{"compound": "CaLa5Se8", "space_group": "I-4", "method": "ML-DFT (r2SCAN)", "shear modulus G [GPa]": 30.0}
{"compound": "KSb2Y", "space_group": "P4/nmm", "method": "ML-r2SCAN+rVV10", "shear modulus G [GPa]": 20.2}
{"compound": "Th6Cu5Si3S7", "space_group": "Amm2", "method": "ML-r2SCAN+D4", "shear modulus G [GPa]": 57}
{"compound": "GeNi3O16V4", "space_group": "P-1", "method": "ML-r2SCAN+U", "shear modulus G [GPa]": 56}
{"compound": "HgIn4Te9Zn2", "space_group": "P3m1", "method": "ML-r2SCAN+rVV10", "shear modulus G [GPa]": 15.0}
{"compound": "Al6Cu3Sc2Zn8", "space_group": "R-3m", "method": "ML-DFT (r2SCAN)", "shear modulus G [GPa]": 65}
{"compound": "Br2Cl3YbZn", "space_group": "P-1", "method": "ML-DFT (r2SCAN)", "shear modulus G [GPa]": 6.1}
{"compound": "H6N4P6S4", "space_group": "C2/c", "method": "ML-r2SCAN+rVV10", "shear modulus G [GPa]": 8.7}
{"compound": "CrNi3Te4", "space_group": "P-43m", "method": "ML-DFT (r2SCAN)", "shear modulus G [GPa]": 19.0}
{"compound": "Co9Ni23Pd3Sn", "space_group": "P4/m", "method": "ML-DFT (r2SCAN)", "shear modulus G [GPa]": 92}
{"compound": "Ca2ScCu2GaO7", "space_group": "P1", "method": "ML-DFT (r2SCAN)", "shear modulus G [GPa]": 62}
{"compound": "N20Nb15Sr", "space_group": "Cm", "method": "ML-DFT (r2SCAN)", "shear modulus G [GPa]": 113}
{"compound": "Ba3Bi2Mg6Y4", "space_group": "Pnc2", "method": "ML-DFT (r2SCAN)", "shear modulus G [GPa]": 18.0}
{"compound": "Be3NiSr", "space_group": "I4mm", "method": "ML-DFT (r2SCAN)", "shear modulus G [GPa]": 30.3}
{"compound": "Pd5Hg", "space_group": "C2/m", "method": "ML-DFT (r2SCAN)", "shear modulus G [GPa]": 42.4}
{"compound": "CrRu2Ir2", "space_group": "P3m1", "method": "ML-DFT (r2SCAN)", "shear modulus G [GPa]": 183}